Mg on Ga's site in GaP in P63mc (in the growth that favours it most) was studied in ML-r²SCAN with HSE06 band edges (remark: further charges may be stable), where its defect formation energy at mid-gap equals 0.28 eV.
Within an ML model of the study of a defect (r²SCAN, against HSE06's band edges), a substitutional boron impurity at the germanium site in ZnBeGe2N4 in Pc (remark: further charges may be stable) is found to have a ΔH_f of the defect at E_F = E_VBM + E_g/2 in its most favorable growth limit of 1.60 eV.